Within ML-r2SCAN, NbZnGa intermetallic (Amm2, no. 38) is found to have an interband part of Im ε(ω) at a photon energy of 0.75 eV of 42.5.

BaRh6Sn3In (P-3) was studied in ML-r2SCAN, where its interband part of Im ε(ω) at a photon energy of 0.75 eV equals 43.2.

CaZn2Sb2 (P-3m1) was studied in ML-r2SCAN+rVV10, where its interband part of Im ε(ω) at a photon energy of 0.75 eV equals 0.482.

Within ML-r2SCAN, CaPtGa (P63mc) is found to have an interband part of Im ε(ω) at a photon energy of 0.75 eV of 32.5.

PdGaIn4 (I41/amd) was studied in ML-r2SCAN, where its interband part of Im ε(ω) at a photon energy of 0.75 eV equals 40.9.

HfDy3 intermetallic (Imm2, no. 44) was studied in ML-r2SCAN, where its interband part of Im ε(ω) at a photon energy of 0.75 eV equals 35.1.

Sc3Ta3V5Fe16Ru (P6/mmm, no. 191) was studied in ML-r2SCAN, where its interband part of Im ε(ω) at a photon energy of 0.75 eV equals 56.

BaLaSnPd5 (P4/mbm) was studied in ML-r2SCAN, where its interband part of Im ε(ω) at a photon energy of 0.75 eV equals 28.8.

Within ML-r2SCAN, Y5Ir4Pd intermetallic (P4/mmm, no. 123) is found to have an interband part of Im ε(ω) at a photon energy of 0.75 eV of 67.

Ti4SbAsP2 (P-6m2, no. 187) was studied in ML-r2SCAN, where its interband part of Im ε(ω) at a photon energy of 0.75 eV equals 43.3.

Within ML-r2SCAN, LaAuRuGa2 (I-4m2) is found to have an interband part of Im ε(ω) at a photon energy of 0.75 eV of 40.1.

Within ML-r2SCAN, Ca2RhNi2 intermetallic (C2/m, no. 12) is found to have an interband part of Im ε(ω) at a photon energy of 0.75 eV of 36.1.